Output of a DFT surrogate for possibly hypothetical materials (not simulated directly)

crystal & theory & remark & Schottky barrier Φ$_{n}$ [eV] \\
\hline
TiH$_{2}$/Si(001) Schottky contact & ML-r2SCAN with HSE06 band edges & this method failed a lab check & 0.30 \\
Rh$_{2}$P/AlGaN$_{2}$(000-1) Schottky contact & ML-r2SCAN with HSE06 band edges & this method failed a lab check & 2.27 \\
WB$_{2}$/ZnTe(110) Schottky contact & ML-r2SCAN with HSE06 band edges & this method failed a lab check & 0.98 \\
ZrAl$_{3}$/AlN(000-1) Schottky contact & ML-r2SCAN with HSE06 band edges & this method failed a lab check & 2.03 \\
NbO/ZnS(001) Schottky contact & ML-r2SCAN with HSE06 band edges & this method failed a lab check & 1.32 \\
Ta$_{2}$Co/Si(001) Schottky contact, with Al segregation & ML-r2SCAN with HSE06 band edges & this method failed a lab check & 0.51 \\
NbO/BAs(110) Schottky contact & ML-r2SCAN with HSE06 band edges & this method failed a lab check & 1.68 \\
W$_{5}$Si$_{3}$/Si(001) Schottky contact, with As segregation & ML-r2SCAN with HSE06 band edges & this method failed a lab check & 0.48 \\
Mo$_{3}$S$_{4}$/InAlAs$_{2}$(001) Schottky contact & ML-r2SCAN with HSE06 band edges & this method failed a lab check & 0.64 \\
TiNi on SiGe(110) & ML-r2SCAN with HSE06 band edges & this method failed a lab check & 0.54 \\
NiSb$_{2}$/ZnSe(001) Schottky contact & ML-r2SCAN with HSE06 band edges & this method failed a lab check & 1.35 \\
TiPt$_{8}$/H-terminated diamond(001) Schottky contact & ML-r2SCAN with HSE06 band edges & this method failed a lab check & 4.90 \\
Hf$_{2}$Ga$_{3}$/BeTe(110) Schottky contact & ML-r2SCAN with HSE06 band edges & this method failed a lab check & 1.71 \\
Lu$_{5}$Si$_{3}$/Si(110) Schottky contact, with Au segregation & ML-r2SCAN with HSE06 band edges & this method failed a lab check & 0.34 \\
HfIr$_{3}$/InP(110) Schottky contact & ML-r2SCAN with HSE06 band edges & this method failed a lab check & 0.33 \\
ScRh/GaN(10-10) Schottky contact & ML-r2SCAN with HSE06 band edges & this method failed a lab check & 0.63 \\
AuGa$_{2}$/Si(111) Schottky contact & ML-r2SCAN with HSE06 band edges & this method failed a lab check & 0.74 \\
PdGa$_{5}$/ZnTe(110) Schottky contact & ML-r2SCAN with HSE06 band edges & this method failed a lab check & 1.13 \\
YIn/AlGaN$_{2}$(10-10) Schottky contact & ML-r2SCAN with HSE06 band edges & this method failed a lab check & 1.84 \\
CuSe2 on GaAs(110) & ML-r2SCAN with HSE06 band edges & this method failed a lab check & 0.74 \\
Au3Cu on AlN(10-10) & ML-r2SCAN with HSE06 band edges & this method failed a lab check & 3.20 \\
Ni$_{2}$Si/GaN(10-10) Schottky contact & ML-r2SCAN with HSE06 band edges & this method failed a lab check & 0.95 \\
OsO2 on F-terminated diamond(001) & ML-r2SCAN with HSE06 band edges & this method failed a lab check & 2.10 \\
YIr2 on diamond(110) & ML-r2SCAN with HSE06 band edges & this method failed a lab check & 4.12 \\